crystal & space group & case & method & remark & acceptor ionization energy (0/1-) [eV] \\
\hline
cubic F$_{10}$KY$_3$ & Fm$\bar{3}$m & O on the F site & ML-HSE06 hybrid DFT & further charges may be stable & 3.58 \\
monoclinic MgS$_2$Sb$_2$Se$_2$ & C2/m & Mg-on-Sb antisite defect & ML-HSE06 hybrid DFT & further charges may be stable & 0.08 \\
InSiTe & R-3m & N on Te's site & ML-HSE06 hybrid DFT & further charges may be stable & 0.03 \\
triclinic As$_4$Nd$_2$O$_9$ & P$\bar{1}$ & F on the O site & ML-HSE06 hybrid DFT & further charges may be stable; 4f levels left out & 2.99 \\
orthorhombic O$_4$SnZn$_2$ & Imma & Sn vacancy & ML-r2SCAN with HSE06 band edges & further charges may be stable & 1.22 \\
beta-AgGaO$_2$ & - & C on the O site & ML-HSE06 hybrid DFT & further charges may be stable & 1.70 \\
tetragonal CuOSeY & P4/nmm & Mg on the Y site & ML-HSE06 hybrid DFT & further charges may be stable & 0.01 \\
orthorhombic BiMgSbSr$_2$ & Cmc2$_1$ & O on the Bi site & ML-r2SCAN+rVV10 with HSE06 band edges & further charges may be stable & 1.13 \\
tetragonal ordered In$_{0.5}$Ga$_{0.5}$P & I$\bar{4}$2d & Fe on the In site & ML-DD-RSH-CAM & further charges may be stable & 0.75 \\
orthorhombic RuTe$_2$ & Pnnm & As on the Te site & ML-HSE06 hybrid DFT & further charges may be stable & 0.00 \\
tetragonal CoLiSe$_4$Zn$_2$ & I$\bar{4}$2m & Li vacancy & ML-HSE06 hybrid DFT & further charges may be stable & 0.26 \\
monoclinic ordered Ca$_3$BiAs$_{0.5}$P$_{0.5}$ & P2$_1$/c & Li on the Ca site & ML-r2SCAN+rVV10 with HSE06 band edges & further charges may be stable & 0.18 \\
TiNb2O7 & P-1 & Al on Ti's site & ML-r2SCAN with HSE06 band edges & further charges may be stable & 0.97 \\
monoclinic Ag$_3$Ga$_2$Hg$_6$ScSe$_{12}$ & P2$_1$/c & Mg on the Ga site & ML-r2SCAN+rVV10 with HSE06 band edges & further charges may be stable & 0.04 \\
trigonal MoO$_4$Pd & P$\bar{3}$m1 & Pd vacancy & ML-HSE06 hybrid DFT & further charges may be stable & 0.72 \\
rhombohedral BaF$_6$Ti & R$\bar{3}$m & Al on the Ti site & ML-HSE06 hybrid DFT & further charges may be stable & 1.60 \\
YBi3Te6 & R-3m & Bi on Te's site & ML-r2SCAN+rVV10 with HSE06 band edges & further charges may be stable & 0.04 \\
monoclinic AsSbSnZn & Cc & C on the As site & ML-HSE06 hybrid DFT & further charges may be stable & 0.01 \\
tetragonal AgAsSe$_2$ & I$\bar{4}$2d & Se vacancy & ML-HSE06 hybrid DFT & further charges may be stable & 0.75 \\
rhombohedral As$_2$BGa & R3m & Be on the B site & ML-HSE06 hybrid DFT & further charges may be stable & 0.00 \\
rhombohedral InO$_6$Y$_3$ & R$\bar{3}$ & Mg on the In site & ML-r2SCAN with HSE06 band edges & further charges may be stable & 1.05 \\
monoclinic K$_4$O$_4$Rh & C2/m & interstitial O & ML-HSE06 hybrid DFT & further charges may be stable & 1.69 \\
orthorhombic ordered In$_{0.5}$Al$_{0.5}$N & Pna2$_1$ & Mg on the In site & ML-r2SCAN with HSE06 band edges & further charges may be stable & 0.60 \\
orthorhombic GaMg$_2$N$_4$P & Pmn2$_1$ & Au on the Mg site & ML-r2SCAN with HSE06 band edges & further charges may be stable & 1.86 \\
Ba3Al2F12 & Pnnm & O on F's site & ML-HSE06 hybrid DFT & further charges may be stable & 3.35 \\
monoclinic C$_8$H$_4$F$_3$N & P2$_1$/c & Te on the F site & ML-HSE06 hybrid DFT & further charges may be stable & 2.99 \\
chalcopyrite AlLiTe$_2$ & - & Fe on the Li site & ML-HSE06 hybrid DFT & further charges may be stable & 2.95 \\
SrGa2O4 & P21/c & Tb on Sr's site & ML-HSE06 hybrid DFT & further charges may be stable; 4f levels left out & 4.67 \\
ScAlSe3 & Ama2 & Fe on Sc's site & ML-r2SCAN with HSE06 band edges & further charges may be stable & 1.16 \\
tetragonal ordered Zr$_{0.75}$Ti$_{0.25}$O$_2$ & I$\bar{4}$2m & Ca on the Zr site & ML-r2SCAN with HSE06 band edges & further charges may be stable & 0.85 \\
tetragonal Cu$_2$MgSnTe$_4$ & I$\bar{4}$2m & F on the Te site & ML-HSE06 hybrid DFT & further charges may be stable & 0.38 \\
monoclinic AgBi$_7$S$_6$Te$_5$ & C2/m & I on the Te site & ML-r2SCAN+rVV10 with HSE06 band edges & further charges may be stable & 0.87 \\